| Compound | Space group | Case | Method | Remark | Result |
|---|---|---|---|---|---|
| amorphous 70.1SiO2-29.9Sc2O3 (mol%) | - | - | an ML model of a learned potential | - | density 2.87 g/cm³ |
| BaPb deposited on amorphous Al2O3, with 4.5 interfacial O atoms per nm² | - | - | ML-r²SCAN | a learned potential made the glass; this method failed a lab check | effective work function 3.66 eV |
| YBa3H8 | #221 | - | ML-PBE0 | - | predicted band gap 0.09 eV |
| vanadium metal | #194 | Sn at infinite dilution | ML-r²SCAN | - | heat of solution from its element -0.45 eV |
| GeIrF5(101) | #4 | - | ML-r²SCAN | - | ionization potential 6.59 eV |
| amorphous Ge30S54Te16 | - | - | ML-r2SCAN with HSE06's shift | a learned potential made the glass; this method failed a lab check | predicted Tauc gap 1.50 eV |
| NpPaO4 | #166 | - | ML-GGA-PBEsol | - | predicted band gap 0.00 eV |
| orthorhombic PtSi (011) with a B2 SmRh (100) overlayer | - | - | ML-r2SCAN+rVV10 | this method failed a lab check | work of separation 3.91 J/m² |
| bilayer SnAs2Te4 | - | - | ML-r2SCAN+rVV10 | this method failed a lab check | work of separation 0.342 J/m² |
| Hf4Cu3Li2Na3O12 | #63 | - | ML-r2SCAN+U | - | electronic permittivity 4.08 |
| WVAs4 | #8 | - | ML-r²SCAN | - | predicted band gap 0.00 eV |
| MgCu2-type YPt2 (100) deposited on wurtz-stannite Cu2MgSiSe4 (010) | - | - | ML-r2SCAN+rVV10 with HSE06 band edges | this method failed a lab check | electron barrier 1.02 eV |
| Cu3Co2Sc2Te8 | #5 | - | ML-r²SCAN | - | shear modulus 14.4 GPa |
| cubic CsPbBr3 (100) deposited on tetragonal Cu2HgSiTe4 (110) | - | - | ML-r2SCAN+rVV10 with HSE06 band edges | - | valence offset (film less substrate) -0.12 eV |
| 4H-SiC covered by amorphous Dy2O3 | - | - | ML-r2SCAN with hybrid band edges | a learned potential made the glass; this method failed a lab check; 4f levels left out | electron barrier -0.31 eV |
| Au4Sr | #139 | - | ML-r²SCAN | - | bulk modulus 84 GPa |
| germanium(II) selenide | #81 | - | ML-HSE06 | - | electronic permittivity 11.1 |
| CoFe14Ru | #65 | - | ML-r²SCAN | - | energy of formation -0.02 eV per atom |
| Cs2KTiBr6 | Immm | (123) surface, from the bulk band edges | ML-r2SCAN+U+rVV10 | - | ionization potential 5.37 eV |
| Ni5S2 | #15 | - | ML-r2SCAN+rVV10 | - | energy of formation -0.20 eV per atom |
| InZnGeN3 | #216 | - | ML-r²SCAN | - | energy of formation -0.12 eV per atom |
| PdCuLa2N2O10 | #7 | - | ML-r2SCAN+U | - | energy of formation -1.61 eV per atom |
| amorphous Al0.6Si0.4O0.23N0.98 | - | - | ML-r2SCAN+rVV10 | a learned potential made the glass | Young's modulus 228 GPa |
| magnesium metagermanate | #148 | F_O, in the growth that favours it most | ML-r2SCAN with HSE06 band edges | further charges may be stable | formation energy with Fermi level in mid gap 0.41 eV |